cubic Y2O3(110)/cubic Xe(111); ML-r²SCAN+rVV10 with HSE06 band edges; band offset VBM(Y2O3) − VBM(Xe): 2.28 eV
SmSb2O4I (No. 123); ML-r²SCAN; effective mass of electrons: 0.236 mₑ